{"formula": "FK3Te", "sg": "#221", "xc": "ML-r2SCAN+rVV10", "volume [Å3/atom]": 28.5}
{"formula": "americium silver nickel oxide AmAg3Ni4O12", "sg": "#15", "xc": "ML-r2SCAN+U", "volume [Å3/atom]": 10.6}
{"formula": "palladium sulfide Pd7S4", "sg": "#18", "xc": "ML-r²SCAN", "volume [Å3/atom]": 16.0}
{"formula": "CsScAu4Al2 intermetallic", "sg": "#166", "xc": "ML-r²SCAN", "volume [Å3/atom]": 23.4}
{"formula": "Hf3ZrAl16Sn16 intermetallic", "sg": "#139", "xc": "ML-r²SCAN", "volume [Å3/atom]": 22.4}
{"formula": "La3O2N", "sg": "Pnma", "xc": "ML-r²SCAN", "volume [Å3/atom]": 17.5}
{"formula": "barium copper ruthenium oxide Ba3CuRu2O8", "sg": "#12", "xc": "ML-r2SCAN+U", "volume [Å3/atom]": 14.7}
{"formula": "DyFe2Co2B", "sg": "Cmm2", "xc": "ML-r²SCAN", "volume [Å3/atom]": 12.8}
{"formula": "Tl2KAlCl6", "sg": "Fm-3m", "xc": "ML-r2SCAN+rVV10", "volume [Å3/atom]": 27.7}
{"formula": "AlCa8Ni15O40", "sg": "#6", "xc": "ML-r2SCAN+U", "volume [Å3/atom]": 11.5}
{"formula": "BBe2ClP2", "sg": "#187", "xc": "ML-r2SCAN+rVV10", "volume [Å3/atom]": 15.1}
{"formula": "V3MoRu2 intermetallic", "sg": "#65", "xc": "ML-r²SCAN", "volume [Å3/atom]": 13.6}